Estimates, from a fitted model

For each compound: ML-estimated band gap [electronvolts]; ML-estimated volume per atom [Å^3]; ML-estimated formation enthalpy [eV per atom]; ML-estimated Debye temperature [kelvin]
Li0.94Ag0.06Cl (Fm-3m), 6.88 17.60 -2.01 370
ScP2Te6Ag, 0.77 29.3 -0.38 162
Sr0.94Ba0.06Al4Se7, 3.44 25.3 -1.33 244
CaZnSeO, 3.46 18.87 -2.05 315
In8S0.69Te14.31, 0.98 33.8 -0.36 157
Al2Rb2Sb2S3Cl8, 3.14 29.2 -1.42 164
Rb4V6Hf3O24, 2.97 17.07 -2.77 314
Cu3Ag0.94K0.06In4Te8, 0.95 30.4 -0.32 183